Estimates for ideal, clean interfaces

Compound; Theory; Remark; Work of separation [J/m²]
cubic V3Sb(100)/B1 NaH(100) junction; ML-estimated r²SCAN+rVV10; this method failed a lab check: work of separation; 1.04